crystal  theory  d$_{min}$ (film–substrate) [Å]
hexagonal carbon(0001)/cubic copper(I) iodide (110)  ML-r²SCAN+rVV10  3.61